Machine-learning estimates, not calculations

Calculations on Ta on B's site next to interstitial Li in h-BN in P63/mmc with surrogate HSE06 (remark: shallow levels aren't counted) yield a (+1/0) donor level above the valence band of 3.78 eV.
Calculations on Li at an interstitial site next to a P dopant on a C site in 4H-SiC with surrogate HSE06 (remark: shallow levels aren't counted) yield a (+2/0) transition level above the valence band of 2.51 eV.